Machine-learning estimates, not calculations

compound; symmetry; system; functional; remark; result
2H-MoS2; -; magnesium at a molybdenum site paired with substitutional titanium on the molybdenum sublattice; ML-HSE06; shallow levels aren't counted; transition level above valence band (0/-1) 0.03 eV
ZrO2; P42/nmc; interstitial gold diffusion, tetragonal, charge -1; surrogate HSE06; -; migration barrier 1.29 eV
zinc-blende AlAs; -; first-neighbour pair formed by the Na-on-Al substitution and substitutional Ti on the Al site; ML-HSE06; shallow levels aren't counted; charge transition level (0/-1) below the conduction band minimum 1.67 eV
rock-salt MgO; -; Ba atom occupying a Mg site beside As replacing a Mg atom; ML-predicted HSE06; -; binding energy (positive if they attract) (As_Mg(+2) + Ba_Mg(0) → As_Mg–Ba_Mg(+2)) 0.42 eV
zinc-blende GaAs; F-43m; K at an interstitial site as a nearest neighbour of Zn substituting for Ga; ML-predicted HSE06; -; charge-conserving binding energy for Zn_Ga(-1) + K_i(+1) → Zn_Ga–K_i(0) 0.42 eV
ferroelectric orthorhombic HfO2; -; nearest-neighbor pair of substitutional W on the Hf sublattice and B replacing a Hf atom; ML-HSE06; -; binding energy (positive if they attract) (B_Hf(-1) + W_Hf(-3) → B_Hf–W_Hf(-4)) 0.15 eV
α-Al2O3; -; Ni in place of one Al atom paired with substitutional Y on the Al sublattice; estimated HSE06; -; binding energy (positive if they attract) (Ni_Al(-1) + Y_Al(0) → Ni_Al–Y_Al(-1)) 0.16 eV
β-Ga2O3; -; P on O's site next to interstitial H; surrogate HSE06; shallow levels aren't counted; E_C − ε(+2/0) 2.12 eV
quartz-type GeO2; -; Al on the Ge site paired with S on the O site; ML-estimated HSE06; -; defect-pair binding energy for Al_Ge(0) + S_O(+1) → Al_Ge–S_O(+1) 2.09 eV
4H-SiC; -; Ta on the C sublattice adjacent to substitutional As on the Si site; ML-estimated HSE06; shallow levels aren't counted; energy of the +2/+1 transition above the valence band top 1.97 eV
hexagonal La2O3; -; Ge on La's site next to In on La's site; ML-HSE06; -; reaction energy gain for Ge_La(-3) + In_La(0) → Ge_La–In_La(-3) 0.26 eV
alpha-quartz SiO2; P3221; Be occupying one Si site and the K interstitial on neighbouring sites; surrogate HSE06; -; binding energy (positive if they attract) (between neutral defects) 7.33 eV